Estimated by a model fitted to DFT

crystal; functional; remark; work of interfacial separation [J/m^2]
C2/m NbAs2(001) on Fm-3m K2Te(110); estimated r²SCAN+rVV10; this method failed a lab check: work of separation; 0.77
PdCoO2(01-12) on top of Ag2F(10-10); estimated r²SCAN+rVV10; -; 1.41